Machine-learning estimates, not calculations

## Ag(100) grown on AlInAs<sub>2</sub>(112) [zincblende (110)]
ML-predicted r2SCAN+rVV10 results
remark: this method failed a lab check: work of separation
work of interfacial separation: 1.2 J/m^2

## AlGaAs<sub>2</sub>(112) [zincblende (110)] grown on Si(100)
ML-predicted r2SCAN+rVV10 results
work of interfacial separation: 1.7 J/m^2

## Li<sub>2</sub>O(111) grown on SrGa<sub>2</sub>Te<sub>4</sub>(010)
ML-predicted r2SCAN+rVV10 results
work of interfacial separation: 0.4 J/m^2

## ThRh<sub>3</sub>(110) grown on Ti<sub>3</sub>AlC(111)
ML-predicted r2SCAN+rVV10 results
work of interfacial separation: 5.1 J/m^2

## Im-3m Nb(100) on I4/mmm HfH2(112)
ML-predicted r2SCAN+rVV10 results
work of interfacial separation: 3.6 J/m^2

## Si(111) grown on Ca<sub>3</sub>VN<sub>3</sub>(010)
ML-predicted r2SCAN+rVV10 results
work of interfacial separation: 1.8 J/m^2

## BaZrN<sub>2</sub>(001) grown on NaI(100)
ML-predicted r2SCAN+rVV10 results
work of interfacial separation: 0.3 J/m^2

## Pm-3m TiRu(111) on P63/mmc Ti2AlN(0001)
ML-predicted r2SCAN+rVV10 results
work of interfacial separation: 4.8 J/m^2

## ScRh<sub>3</sub>(100) grown on AlB<sub>2</sub>(10-11)
ML-predicted r2SCAN+rVV10 results
work of interfacial separation: 4.9 J/m^2

## FePt(101) grown on AlB2-type YSi<sub>2</sub>(10-10)
ML-predicted r2SCAN+rVV10 results
work of interfacial separation: 3.2 J/m^2

## Ti<sub>3</sub>AlN(100) grown on KAs(001)
ML-predicted r2SCAN+rVV10 results
remark: this method failed a lab check: work of separation
work of interfacial separation: 0.7 J/m^2

## Mg(0001)/ZrO<sub>2</sub>(111) (baddeleyite structure) stack
ML-predicted r2SCAN+rVV10 results
remark: this method failed a lab check: a work of adhesion's change between two substrates
work of separation (WoS): 0.8 J/m^2

## LiZn(100) grown on V(110)
ML-predicted r2SCAN+rVV10 results
work of interfacial separation: 2.8 J/m^2

## ScRh<sub>3</sub>(110) grown on trigonal La<sub>2</sub>O<sub>3</sub>(0001)
ML-predicted r2SCAN+rVV10 results
remark: this method failed a lab check: work of separation
work of interfacial separation: 1.5 J/m^2

## cubic C(110) grown on Rb<sub>2</sub>S<sub>3</sub>(100)
ML-predicted r2SCAN+rVV10 results
work of interfacial separation: 1.3 J/m^2

## MgH<sub>2</sub>(100) grown on YNiSb(100)
ML-predicted r2SCAN+rVV10 results
work of interfacial separation: 1.4 J/m^2

## P6/mmm ThIr5(11-21) on I-4 Ni3P(101)
ML-predicted r2SCAN+rVV10 results
work of interfacial separation: 4.2 J/m^2

## Cu<sub>2</sub>S(100) grown on Ge(110)
ML-predicted r2SCAN+rVV10 results
work of interfacial separation: 0.9 J/m^2

## Pbam Y4C5(010) on I4/mmm TiAl3(112)
ML-predicted r2SCAN+rVV10 results
work of interfacial separation: 2.4 J/m^2

## TlI(001) grown on CsF(100)
ML-predicted r2SCAN+rVV10 results
work of interfacial separation: 0.3 J/m^2

## R32 Ni3S2(21-31) on Pnnm PtGe2(010)
ML-predicted r2SCAN+rVV10 results
work of interfacial separation: 1.2 J/m^2

## LaTe(100) grown on Ag<sub>3</sub>Sn(001)
ML-predicted r2SCAN+rVV10 results
work of interfacial separation: 1.2 J/m^2

## Rb<sub>2</sub>O(110) grown on AlTaO<sub>4</sub>(010)
ML-predicted r2SCAN+rVV10 results
work of interfacial separation: 1.5 J/m^2

## Ni<sub>2</sub>Si(100) grown on Ti(0001)
ML-predicted r2SCAN+rVV10 results
work of interfacial separation: 4.8 J/m^2

## cubic GaN(111)B grown on 4H SiC(0001)B
ML-predicted r2SCAN+rVV10 results
work of interfacial separation: 4 J/m^2

## Pt(111) grown on YB<sub>12</sub>(110)
ML-predicted r2SCAN+rVV10 results
work of interfacial separation: 4.2 J/m^2

## PtGe<sub>2</sub>(010) grown on In<sub>4</sub>Se<sub>3</sub>(010)
ML-predicted r2SCAN+rVV10 results
remark: this method failed a lab check: work of separation
work of interfacial separation: 0.6 J/m^2

## Mg(0001) grown on Rb<sub>2</sub>S(111)
ML-predicted r2SCAN+rVV10 results
remark: this method failed a lab check: work of separation
work of interfacial separation: 0.2 J/m^2

## Ta<sub>2</sub>N(10-10) grown on PrCd(111)
ML-predicted r2SCAN+rVV10 results
work of interfacial separation: 2.9 J/m^2

## P63/mmc NbSe2(0001) on C2/m MgV2O6(001)
ML-predicted r2SCAN+rVV10 results
remark: this method failed a lab check: work of separation
work of interfacial separation: 0.3 J/m^2

## Ir<sub>3</sub>Ge<sub>7</sub>(110) grown on trigonal SiO<sub>2</sub>(10-11)
ML-predicted r2SCAN+rVV10 results
remark: this method failed a lab check: work of separation
work of interfacial separation: 1.5 J/m^2

## ScTe(10-10) grown on AlNbO<sub>4</sub>(001)
ML-predicted r2SCAN+rVV10 results
remark: this method failed a lab check: work of separation
work of interfacial separation: 0.2 J/m^2